Machine-learning estimates, not calculations

- hexagonal La10Si8O3(10-10) covered by monoclinic MoO2(10-1): ML-estimated r2SCAN+rVV10 W_sep 2.1 J m-2
- hexagonal MoTe2(0001) covered by Mn5Si3-type Y5Si3(10-10): ML-estimated r2SCAN+rVV10 (remark: this method failed a lab check: work of separation) W_sep 1.2 J m-2
- orthorhombic Ba2ZnAs2(110) covered by tetragonal Ta2Si(101): ML-estimated r2SCAN+rVV10 (remark: this method failed a lab check: work of separation) W_sep 1.4 J m-2
- C11b TaNi2(001) covered by cubic Nb3Ge(100): ML-estimated r2SCAN+rVV10 W_sep 4.5 J m-2
- cubic SrF2(111) covered by t-ZrO2(001): ML-estimated r2SCAN+rVV10 W_sep 1.2 J m-2
- H-phase Ti2AlN(10-10) covered by cubic Ir(110): ML-estimated r2SCAN+rVV10 W_sep 3.7 J m-2
- WC-type ZrTe(10-10) covered by hexagonal YSi2(10-10): ML-estimated r2SCAN+rVV10 W_sep 0.8 J m-2
- I4/mmm TiGa3(001) on P4/mmm MnIr(112): ML-estimated r2SCAN+rVV10 W_sep 4 J m-2
- P63/mmc Ti2GaN(0001) on P-6m2 MoC(10-10): ML-estimated r2SCAN+rVV10 W_sep 6.7 J m-2
- cubic ZnGa2O4(100) covered by hexagonal close-packed Os(10-10): ML-estimated r2SCAN+rVV10 (remark: this method failed a lab check: work of separation) W_sep 2.1 J m-2
- C2/m Al2O3(100) on Fm-3m KCl(100): ML-estimated r2SCAN+rVV10 W_sep 0.3 J m-2
- cubic FeNi3(100) covered by monoclinic NbSe3(001): ML-estimated r2SCAN+rVV10 W_sep 2.6 J m-2